Machine-learning estimates, not calculations

When the Ni3Si(110) [Pm-3m]/Hf2Ge(112) [I4/mcm] interface is calculated with ML-predicted r²SCAN+rVV10, the separation work is 4.4 J m⁻².

When Fm-3m LaSe(100) on Fm-3m RbF(100) is calculated with ML-predicted r²SCAN+rVV10 (remark: this method failed a lab check: work of separation), the separation work is 0.6 J m⁻².

We ran ML-predicted r²SCAN+rVV10 on the Ga(001) [Cmce]/Rh2P(111) [Fm-3m] interface and found that its separation work is 2.2 J m⁻².

We ran ML-predicted r²SCAN+rVV10 on Li(110) on MgB-ended MgB2(10−14) (aluminium diboride structure) (remark: this method has passed no lab check, and failed one on pairs that react) and found that its ideal work of separation (W_sep) is 2 J m⁻².

We ran ML-predicted r²SCAN+rVV10 on the Sn(101) [I41/amd]/TiRe(100) [Pm-3m] interface and found that its separation work is 4 J m⁻².

When the CaPtO3(011) [Cmcm]/Ba3P4(110) [Fdd2] interface is calculated with ML-predicted r²SCAN+rVV10, the separation work is 2.2 J m⁻².

When the HfW2(111) [Fd-3m]/Zr2Ni(110) [I4/mcm] interface is calculated with ML-predicted r²SCAN+rVV10, the separation work is 5.8 J m⁻².

We ran ML-predicted r²SCAN+rVV10 on the SnO(001) [P4/nmm]/Pb2ZrTiO6(100) [I4mm] [perovskite (110)] interface and found that its separation work is 0.5 J m⁻².

We ran ML-predicted r²SCAN+rVV10 on the Mo(110) [Im-3m]/Ge2As2Te5(0001) [P-3m1] interface (remark: this method failed a lab check: work of separation) and found that its separation work is 2.1 J m⁻².

We ran ML-predicted r²SCAN+rVV10 on the Pd3Sn(110) [Pm-3m]/PbZrO3(001) [Pbam] interface (remark: this method failed a lab check: work of separation) and found that its separation work is 1.5 J m⁻².

We ran ML-predicted r²SCAN+rVV10 on the Pd3Sn(110) [Pm-3m]/Co(10-10) [P63/mmc] interface and found that its separation work is 3.5 J m⁻².

When the Fe(110) [Im-3m]/CdAs2(110) [I4122] interface is calculated with ML-predicted r²SCAN+rVV10 (remark: this method failed a lab check: work of separation), the separation work is 2 J m⁻².

When the ZrAl3(101) [I4/mmm]/In(110) [I4/mmm] interface is calculated with ML-predicted r²SCAN+rVV10, the separation work is 2 J m⁻².

We ran ML-predicted r²SCAN+rVV10 on Im-3m W(111) on Pm-3n Nb3Au(111) and found that its separation work is 6.3 J m⁻².

When the ZrSi(001) [Cmcm]/ScAl3(111) [Pm-3m] interface is calculated with ML-predicted r²SCAN+rVV10, the separation work is 2.6 J m⁻².

When the TiGa3(101) [I4/mmm]/Ti5Te4(110) [I4/m] interface is calculated with ML-predicted r²SCAN+rVV10, the separation work is 1.3 J m⁻².

We ran ML-predicted r²SCAN+rVV10 on the La(111)/ZrO2(101) (tetragonal zirconia structure) interface (remark: this method failed a lab check: a work of adhesion's change between two substrates) and found that its ideal work of separation (W_sep) is 1.5 J m⁻².

We ran ML-predicted r²SCAN+rVV10 on the PtSb(10-11) [P63/mmc]/CoAl(110) [Pm-3m] interface and found that its separation work is 2.7 J m⁻².

We ran ML-predicted r²SCAN+rVV10 on P63/mmc Zn(10-10) on Pnma PbCl2(100) (remark: this method failed a lab check: work of separation) and found that its separation work is 0.3 J m⁻².

When P6/mmm LaZn5(0001) on C2/m Pt3Si(11-1) is calculated with ML-predicted r²SCAN+rVV10, the separation work is 3.7 J m⁻².

When the PtCoO2(0001) [R-3m]/Tl(10-10) [P63/mmc] interface is calculated with ML-predicted r²SCAN+rVV10, the separation work is 3.2 J m⁻².

When the Cu2ZnGeS4(110) [I-42m]/BaO(100) [Fm-3m] interface is calculated with ML-predicted r²SCAN+rVV10, the separation work is 0.5 J m⁻².

When the NbN(10-10) [P-6m2]/HgCdTe2(112) [P-4m2] [zincblende (110)] interface is calculated with ML-predicted r²SCAN+rVV10 (remark: this method failed a lab check: work of separation), the separation work is 0.3 J m⁻².

We ran ML-predicted r²SCAN+rVV10 on the HfTe2(0001) [P-3m1]/MoC(10-10) [P-6m2] interface and found that its separation work is 0.5 J m⁻².